- tetragonal HfAl₃Si (#129), Si and Hf on each other's sites, charge: 0: ML-r²SCAN energy cost of swapping two nearby atoms 3.08 eV
- calcium ferrite-type SrSc₂O₄, substitutional lanthanum impurity at the strontium site: ML-r²SCAN with HSE06 band edges (remark: further charges may be stable) (0/+1) thermodynamic transition level above the valence band edge 4.87 eV